These calculated values have been blurred a little, so none is exact

Within approximate r2SCAN, Sn_int [+4] in ZrSiO4 in I41/amd (zircon-type) (remark: In r2SCAN a form with the displaced host atom further from the guest, or the host further rearranged, lies up to 0.6 eV below the lowest compact form) is found to have a migration barrier (along [0 0 1]) of 0.92 eV.